Predictions of a model fitted to DFT for known or invented materials:

| compound | space group | case | theory | remark | result |
|---|---|---|---|---|---|
| glassy Ta₁₅.₃Nb₉.₇Pb₆.₂O₆₈.₈ | - | - | ML-r²SCAN | a learned potential made the glass | static relative permittivity 21.0 |
| Hf₄Bi₂B₃ | I-43d | - | ML-PBEsol | - | shear modulus μ 69 GPa |
| AlFe₈Ni₆Ir₃ | Pm | neutral iridium-site vacancy (V_Ir), at the Ir-rich extreme | ML-r²SCAN | - | E_f 1.60 eV |
| SnSe | Pnma | Ga on Sn's site | ML-HSE06 | further charges may be stable | trap level E_t − E_v (0/1-) 0.31 eV |